Machine-learning estimates, not calculations

## monoclinic HfO2 [P21/c], K on Hf's site next to interstitial Li
ML-HSE06 results
remark: shallow levels aren't counted
transition level above valence band (0/-2): 1.6 eV

## monoclinic ZrO2, magnesium in place of one zirconium atom paired with an extra, interstitial carbon atom
surrogate HSE06 results
remark: shallow levels aren't counted
energy of the +2/-1 transition above the valence band top: 3.35 eV

## bixbyite indium oxide [Ia-3], sulfur incorporated on the oxygen sublattice next to a vanadium interstitial defect
estimated HSE06 results
remark: shallow levels aren't counted
transition level above valence band (+2/+1): 2.21 eV

## monoclinic Ga2O3, Mg occupying one Ga site adjacent to the C interstitial
ML-predicted HSE06 results
remark: shallow levels aren't counted
thermodynamic +2/+1 level above the valence band: 0.36 eV

## BN [F-43m], Be on B's site next to W on B's site
surrogate HSE06 results
remark: shallow levels aren't counted
E(0/-1) − E_VBM: 4.99 eV

## α-quartz SiO2, Cu_i interstitial beside an extra, interstitial Cu atom
surrogate HSE06 results
remark: shallow levels aren't counted
transition level above valence band (+3/+2): 0.9 eV

## zinc-blende BAs, complex of lithium replacing a boron atom and silicon replacing a boron atom
ML-predicted HSE06 results
remark: shallow levels aren't counted
thermodynamic +1/0 level above the valence band: 0.16 eV